orthorhombic Rb2MgNiF6 (Cmmm, No. 65) by ML-r2SCAN+U → elastic constant C13 43 GPa
triclinic LiMg7GeV15O32 (P-1, No. 2) by ML-r2SCAN+U shifted to the HSE06 gap → long-wavelength birefringence 0.181